Learned estimates of DFT results for materials that may not exist

ML-r2SCAN meta-GGA run on CoPt5Sb (space group P4/mmm, No. 123) finished: bulk modulus B0 = 205 GPa
ML-HSE06 on a learned potential's paths run on Y2PtS (space group Cmcm), Pt migration by the vacancy mechanism, charge: 3, path: the easiest finished: barrier height for migration = 1.6 eV